Surrogate-model predictions

## monoclinic hafnium dioxide [P2_1/c], Li–O defect pair (Li_i–O_i)
surrogate HSE06 results
binding energy (positive if they attract) (Li_i(+1) + O_i(-2) → Li_i–O_i(-1)): 0.98 eV

## rhombohedral lanthanum aluminum oxide [R-3c], Hf–S defect pair (Hf_Al–S_O)
estimated HSE06 results
binding energy (positive if they attract) (between neutral defects): -0.01 eV

## diamond (carbon), Zr–N defect pair (Zr_C–N_i)
ML-predicted HSE06 results
binding energy (positive if they attract) (between neutral defects): 1.26 eV

## bromellite (beryllia), N–K defect pair (N_O–K_i)
ML-estimated HSE06 results
binding energy (positive if they attract) (N_O(-1) + K_i(-1) → N_O–K_i(-2)): -0.05 eV

## tetragonal strontium titanium oxide, Hf–La defect pair (Hf_Sr–La_Ti)
ML-HSE06 results
binding energy (positive if they attract) (Hf_Sr(+2) + La_Ti(+1) → Hf_Sr–La_Ti(+3)): 0.28 eV

## diamond-cubic germanium, As–Li defect pair (As_Ge–Li_i)
estimated HSE06 results
binding energy (positive if they attract) (between neutral defects): 0.05 eV

## β-gallia, Fe–N defect pair (Fe_Ga–N_i)
estimated HSE06 results
binding energy (positive if they attract) (between neutral defects): 0.28 eV

## zinc-blende InP [F-43m], Re on In's site next to interstitial Cu
ML-HSE06 results
binding energy (positive if they attract) (Re_In(+1) + Cu_i(+1) → Re_In–Cu_i(+2)): -0.09 eV

## Si2N2O [Cmc21], I on N's site next to a vacancy of N
ML-predicted HSE06 results
binding energy (positive if they attract) (Fermi level at the valence band's top): -1.34 eV

## indium gallium zinc oxide (InGaZnO4) [P2/m], Mg–Na defect pair (Mg_Ga–Na_Ga), ordered arrangement of the alloy atoms
ML-predicted HSE06 results
binding energy (positive if they attract) (Mg_Ga(-1) + Na_Ga(-2) → Mg_Ga–Na_Ga(-3)): -0.83 eV

## zinc-blende cadmium(II) telluride [F-43m], H–N defect pair (H_i–N_i)
ML-HSE06 results
binding energy (positive if they attract) (between neutral defects): 2.27 eV

## alpha-quartz silicon dioxide, Li–S defect pair (Li_Si–S_O)
ML-predicted HSE06 results
binding energy (positive if they attract) (Fermi level at mid-gap): 3.84 eV

## 4H-carborundum, Ge–S defect pair (Ge_C–S_Si)
surrogate HSE06 results
binding energy (positive if they attract) (Fermi level at the conduction band's bottom): 0.85 eV

## cubic gallium(III) arsenide, Hf–Hf defect pair (Hf_Ga–Hf_Ga)
ML-predicted HSE06 results
binding energy (positive if they attract) (Hf_Ga(+1) + Hf_Ga(+1) + 2 e⁻ → Hf_Ga–Hf_Ga(0)): -0.12 eV

## diamond cubic elemental silicon [Fd-3m], Pd–Sn defect pair (Pd_Si–Sn_Si)
ML-predicted HSE06 results
binding energy (positive if they attract) (Fermi level at the valence band's top): 0.24 eV

## monoclinic ZrO2 [P21/c], Y on Zr's site next to interstitial Ni
estimated HSE06 results
binding energy (positive if they attract) (Y_Zr(-1) + Ni_i(+1) → Y_Zr–Ni_i(0)): 0.4 eV

## rutile (titania), Ca–Zn defect pair (Ca_Ti–Zn_Ti)
ML-predicted HSE06 results
binding energy (positive if they attract) (Ca_Ti(0) + Zn_Ti(+1) → Ca_Ti–Zn_Ti(+1)): 0.66 eV

## tetragonal germanium oxide, As–Ca defect pair (As_Ge–Ca_Ge)
estimated HSE06 results
binding energy (positive if they attract) (As_Ge(+1) + Ca_Ge(+1) → As_Ge–Ca_Ge(+2)): 0.22 eV

## zinc-blende GaP [F-43m], Al on Ga's site next to Li on Ga's site
ML-estimated HSE06 results
binding energy (positive if they attract) (Al_Ga(0) + Li_Ga(-1) → Al_Ga–Li_Ga(-1)): 0.05 eV

## α-aluminium oxide [R-3c], Cd–Lu defect pair (Cd_Al–Lu_Al)
ML-predicted HSE06 results
binding energy (positive if they attract) (between neutral defects): 0.26 eV

## zinc-blende SiGe, N–Li defect pair (N_Ge–Li_i), ordered arrangement of the alloy atoms
estimated HSE06 results
binding energy (positive if they attract) (Fermi level at the valence band's top): -0.09 eV

## β-trisilicon tetranitride [P6_3/m], As–Ti defect pair (As_Si–Ti_Si)
surrogate HSE06 results
binding energy (positive if they attract) (As_Si(+1) + Ti_Si(0) → As_Si–Ti_Si(+1)): 0.08 eV

## wurtzite gallium(III) nitride, Mn–Ni defect pair (Mn_Ga–Ni_i)
estimated HSE06 results
binding energy (positive if they attract) (Mn_Ga(-1) + Ni_i(+1) → Mn_Ga–Ni_i(0)): 1.29 eV

## wurtzite AlN [P63mc], Nb on Al's site next to Zr on Al's site
ML-predicted HSE06 results
binding energy (positive if they attract) (Nb_Al(+1) + Zr_Al(+1) → Nb_Al–Zr_Al(+2)): -0.23 eV

## h-boron nitride, Sc–Sn defect pair (Sc_B–Sn_B)
ML-estimated HSE06 results
binding energy (positive if they attract) (between neutral defects): 0.53 eV

## wurtzite zinc(II) oxide [P6_3mc], Y–F defect pair (Y_Zn–F_i)
surrogate HSE06 results
binding energy (positive if they attract) (Y_Zn(+1) + F_i(0) → Y_Zn–F_i(+1)): 0.56 eV

## bixbyite In2O3 [Ia-3], Si on In's site next to interstitial Be
estimated HSE06 results
binding energy (positive if they attract) (Si_In(+1) + Be_i(+2) → Si_In–Be_i(+3)): 0.13 eV

## ZnTe [F-43m], Ag on Zn's site next to Nb on Zn's site
ML-HSE06 results
binding energy (positive if they attract) (Ag_Zn(0) + Nb_Zn(+1) → Ag_Zn–Nb_Zn(+1)): 0.15 eV

## CaF2 [Fm-3m], Si on Ca's site next to a vacancy of F
surrogate HSE06 results
binding energy (positive if they attract) (Si_Ca(0) + v_F(0) → Si_Ca–v_F(0)): 1.09 eV

## C-type yttrium(III) oxide, C–Zn defect pair (C_Y–Zn_Y)
estimated HSE06 results
binding energy (positive if they attract) (between neutral defects): 4.54 eV

## hafnium orthosilicate (HfSiO4) [I4_1/amd], Mg–vacancy defect pair (Mg_Hf–Vac_Hf)
surrogate HSE06 results
binding energy (positive if they attract) (Mg_Hf(-1) + v_Hf(0) → Mg_Hf–v_Hf(-1)): 1.02 eV

## cubic Sc2O3 [Ia-3], Ag on Sc's site next to Re on Sc's site
surrogate HSE06 results
binding energy (positive if they attract) (Ag_Sc(-2) + Re_Sc(0) → Ag_Sc–Re_Sc(-2)): 0.29 eV